Neural-network predictions for possibly hypothetical materials

- Cs2ScZn3Cu6Cl6 (R-3m): ML-r²SCAN plasma frequency 2.39 eV